Surrogate-model predictions

cubic TlBr(110) grown on trigonal CaMg2Bi2(0001) | surrogate r²SCAN+rVV10 | work of separation: 0.59 J/m²